Estimates for ideal, clean interfaces

ML-r2SCAN+rVV10 predicts that ZrRu(110) [Pm-3m]/Ir2P(110) [Fm-3m] has an ideal work of separation (W_sep) of 4.52 J m⁻².
ML-r2SCAN+rVV10 gives TiO(20-1) [C2/m]/GeO2(100) [P42/mnm] (remark: this method failed a lab check: work of separation) an ideal work of separation (W_sep) of 2.35 J m⁻².
ML-r2SCAN+rVV10 gives PtSn(10-11) [P63/mmc]/MgAl2Se4(0001) [R-3m] (remark: this method failed a lab check: work of separation) an ideal work of separation (W_sep) of 0.58 J m⁻².
ML-r2SCAN+rVV10 gives TbHg(110) [Pm-3m]/Tm(0001) [P63/mmc] an ideal work of separation (W_sep) of 2.4 J m⁻².
ML-r2SCAN+rVV10 gives Pm-3n Mo3Ga(111) on P63/mmc Pt2Si3(0001) an ideal work of separation (W_sep) of 4.33 J m⁻².
ML-r2SCAN+rVV10 gives Zr2Ni(110) [I4/mcm]/Na(111) [Im-3m] an ideal work of separation (W_sep) of 1.23 J m⁻².
ML-r2SCAN+rVV10 predicts that a film of Zn(0001) on polar orthorhombic hafnia-structured ZrO2(100) (remark: this method failed a lab check: a work of adhesion's change between two substrates) has a separation work of 0.57 J m⁻².
ML-r2SCAN+rVV10 gives NbAs(101) [I41md]/ZrTe5(010) [Cmcm] an ideal work of separation (W_sep) of 0.74 J m⁻².